Estimated by a model fitted to DFT

P6/mmm LaZn5 (0001)/R-3m Pt3Te4 (0001) interface | ML-r²SCAN+rVV10 | work per unit area to separate the interface into two free surfaces: 1.1 J m⁻²
I41md TaP(001) on Fm-3m MgO(100) | ML-r²SCAN+rVV10 (remark: this method failed a lab check: work of separation) | work per unit area to separate the interface into two free surfaces: 1.16 J m⁻²
Pm-3m cesium chloride (110)/Pnma calcium zirconate (010) interface | ML-r²SCAN+rVV10 | work per unit area to separate the interface into two free surfaces: 0.47 J m⁻²
P2_1/c Ba2Bi2O5 (100)/Pmn2_1 Cu2CdSiS4 (010) interface | ML-r²SCAN+rVV10 | work per unit area to separate the interface into two free surfaces: 0.61 J m⁻²
I41/amd Sn(100) on P-3m1 Nd2O3(0001) | ML-r²SCAN+rVV10 (remark: this method failed a lab check: work of separation) | work per unit area to separate the interface into two free surfaces: 0.64 J m⁻²
P6_3/mmc lanthanum (0001)/R-3m barium hexafluorotitanate (11-20) interface | ML-r²SCAN+rVV10 (remark: this method failed a lab check: work of separation) | work per unit area to separate the interface into two free surfaces: 1.17 J m⁻²
titanium disilicide (111) (C54 type) covered by iron (110) | ML-r²SCAN+rVV10 (remark: this method has passed no lab check, and failed one on pairs that react) | reversible work per unit area to separate the interface into two free surfaces: 4.06 J m⁻²
R32 nickel subsulfide (10-11)/Pm-3m HfRu (110) interface | ML-r²SCAN+rVV10 | work per unit area to separate the interface into two free surfaces: 2.97 J m⁻²
F-43m BN(111)B on Fm-3m KF(100) | ML-r²SCAN+rVV10 | work per unit area to separate the interface into two free surfaces: 0.74 J m⁻²
P6_3/mmc ruthenium (0001)/I4_1/amd yttrium orthovanadate (100) interface | ML-r²SCAN+rVV10 (remark: this method failed a lab check: work of separation) | work per unit area to separate the interface into two free surfaces: 1.07 J m⁻²
Pm-3m ScPt (110)/I4/mmm NbGa3 (001) interface | ML-r²SCAN+rVV10 | work per unit area to separate the interface into two free surfaces: 2.61 J m⁻²
Fm-3m titanium carbide (100)/P-6m2 tungsten carbide (10-10) interface | ML-r²SCAN+rVV10 | work per unit area to separate the interface into two free surfaces: 3.2 J m⁻²
Fd-3m MgCu2 (110)/Fm-3m platinum (100) interface | ML-r²SCAN+rVV10 | work per unit area to separate the interface into two free surfaces: 4.27 J m⁻²
Pm-3m YMg (110)/Fd-3m ZrW2 (110) interface | ML-r²SCAN+rVV10 | work per unit area to separate the interface into two free surfaces: 3.49 J m⁻²
Pm-3m LuMg (100)/Pnma calcium titanate (010) interface | ML-r²SCAN+rVV10 (remark: this method failed a lab check: work of separation) | work per unit area to separate the interface into two free surfaces: 3.84 J m⁻²
Fm-3m thorium monoselenide (100)/Fm-3m strontium chloride (110) interface | ML-r²SCAN+rVV10 (remark: this method failed a lab check: work of separation) | work per unit area to separate the interface into two free surfaces: 0.52 J m⁻²
Fd-3m NdPt2 (110)/P6_3/mmc Ta2AlC (0001) interface | ML-r²SCAN+rVV10 | work per unit area to separate the interface into two free surfaces: 4.37 J m⁻²
tungsten carbide-structured molybdenum monocarbide (10−10) covered by tin (100) | ML-r²SCAN+rVV10 (remark: this method has passed no lab check, and failed one on pairs that react) | reversible work per unit area to separate the interface into two free surfaces: 1.97 J m⁻²
R-3m LiCoO2(0001) on P-3m1 BaMg2Bi2(0001) | ML-r²SCAN+rVV10 | work per unit area to separate the interface into two free surfaces: 1.32 J m⁻²
Pa-3 palladium diarsenide (111)/P6/mmm magnesium diboride (10-11) interface | ML-r²SCAN+rVV10 | work per unit area to separate the interface into two free surfaces: 2.16 J m⁻²
R-3m LiPb (01-12)/F-43m gallium arsenide (110) interface | ML-r²SCAN+rVV10 (remark: this method failed a lab check: work of separation) | work per unit area to separate the interface into two free surfaces: 0.65 J m⁻²
Pnnm OsP2(010) on R-3 MgTiO3(0001) | ML-r²SCAN+rVV10 | work per unit area to separate the interface into two free surfaces: 0.46 J m⁻²
Pbca palladium diselenide (001)/Pnma antimony selenide (100) interface | ML-r²SCAN+rVV10 | work per unit area to separate the interface into two free surfaces: 0.29 J m⁻²
α-MoB-structured tungsten monoboride (112) covered by strontium (111) | ML-r²SCAN+rVV10 (remark: this method has passed no lab check, and failed one on pairs that react) | reversible work per unit area to separate the interface into two free surfaces: 2.17 J m⁻²